Approximate values from a learned model for possibly hypothetical materials (not calculations).

At the ML-r²SCAN+rVV10 with HSE06 band edges level, the B6P(10-11)/NdN(100) interface (remark: 4f levels left out) shows a valence band lineup (B6P measured from NdN) of -1.32 eV. According to ML-r²SCAN+rVV10 with HSE06 band edges, the CdO(100)/MgF2(100) interface, lattice match 3 has a valence band lineup (CdO measured from MgF2) of 4.51 eV. At the ML-r²SCAN+rVV10 with HSE06 band edges level, the SrS2(100)/MgTe(10-10) interface shows a valence band lineup (SrS2 measured from MgTe) of 0.50 eV. According to ML-r²SCAN+rVV10 with HSE06 band edges, R-3 ZnPtF6(01-12) on Pm-3m PbTiO3(100) has a valence band lineup (ZnPtF6 measured from PbTiO3) of -2.52 eV. According to ML-r²SCAN+rVV10 with HSE06 band edges, Pca21 HfO2(100) on P-3m1 BaMg2As2(0001) has a valence band lineup (HfO2 measured from BaMg2As2) of -3.92 eV. At the ML-r²SCAN+rVV10 with HSE06 band edges level, the SnO(001)/TiNb3O6(11-20) interface shows a valence band lineup (SnO measured from TiNb3O6) of 0.68 eV. According to ML-r²SCAN+rVV10 with HSE06 band edges, Pnnm RuP2(101) on P42/mnm SnO2(100) has a valence band lineup (RuP2 measured from SnO2) of 2.73 eV. At the ML-r²SCAN+rVV10 with HSE06 band edges level, the MgCl2(0001)/ScAlN2(010) [wurtzite (10-10)] interface shows a valence band lineup (MgCl2 measured from ScAlN2) of -4.77 eV. At the ML-r²SCAN+rVV10 with HSE06 band edges level, the RbErS2(0001)/Si(111) interface, lattice match 2 (remark: 4f levels left out) shows a valence band lineup (RbErS2 measured from Si) of 0.11 eV. According to ML-r²SCAN+rVV10 with HSE06 band edges, P63/mmc GaSe(0001) on R-3m LiRhO2(10-14) has a valence band lineup (GaSe measured from LiRhO2) of -0.08 eV. According to ML-r²SCAN+rVV10 with HSE06 band edges, the LaOF(001)/GaAs(100) interface has a valence band lineup (LaOF measured from GaAs) of -3.07 eV. According to ML-r²SCAN+rVV10 with HSE06 band edges, the tetragonal PbTiO3(210)/BaSnO3(100) interface has a valence band lineup (PbTiO3 measured from BaSnO3) of 1.40 eV. According to ML-r²SCAN+rVV10 with HSE06 band edges, the CaS(100)/CaMg2As2(10-11) interface has a valence band lineup (CaS measured from CaMg2As2) of -1.74 eV. At the ML-r²SCAN+rVV10 with HSE06 band edges level, the InN(10-10)/Li3N(10-10) interface shows a valence band lineup (InN measured from Li3N) of -0.37 eV. At the ML-r²SCAN+rVV10 with HSE06 band edges level, the LaSeF(0001)/GaAs(111)B interface, lattice match 2 shows a valence band lineup (LaSeF measured from GaAs) of -1.16 eV. According to ML-r²SCAN+rVV10 with HSE06 band edges, the Sb2Se3(101)/Cs2O(10-14) interface has a valence band lineup (Sb2Se3 measured from Cs2O) of -0.73 eV. At the ML-r²SCAN+rVV10 with HSE06 band edges level, the MgF2(101)/Ba2TiO4(001) interface shows a valence band lineup (MgF2 measured from Ba2TiO4) of -3.63 eV. According to ML-r²SCAN+rVV10 with HSE06 band edges, Fd-3m Gd2Ti2O7(110) on I-42d AgGaTe2(110) (remark: 4f levels left out) has a valence band lineup (Gd2Ti2O7 measured from AgGaTe2) of -2.97 eV. At the ML-r²SCAN+rVV10 with HSE06 band edges level, the YNbO4(010)/ferroelectric orthorhombic ZrO2(100) interface shows a valence band lineup (YNbO4 measured from ZrO2) of -0.26 eV. According to ML-r²SCAN+rVV10 with HSE06 band edges, P212121 BeO2H2(101) on Imma SiB3(010) has a valence band lineup (BeO2H2 measured from SiB3) of -3.74 eV. At the ML-r²SCAN+rVV10 with HSE06 band edges level, the BeF2(10-10)/LiNbO2(0001) interface shows a valence band lineup (BeF2 measured from LiNbO2) of -7.25 eV. At the ML-r²SCAN+rVV10 with HSE06 band edges level, Fm-3m Na2Te(111) on F-43m Li2AgSb(100) shows a valence band lineup (Na2Te measured from Li2AgSb) of -2.82 eV. At the ML-r²SCAN+rVV10 with HSE06 band edges level, Pnma Sr2Si(100) on I41/amd TiO2(112), fit 3 shows a valence band lineup (Sr2Si measured from TiO2) of 3.33 eV. At the ML-r²SCAN+rVV10 with HSE06 band edges level, the ferroelectric orthorhombic ZrO2(110)/Cu2WS4(001) interface shows a valence band lineup (ZrO2 measured from Cu2WS4) of -0.34 eV.